Estimates, from a fitted model

compound | ML-estimated θ_D [K]
LaTi4Sb12: 288
Ti₂FePd₂: 308
ScBi: 220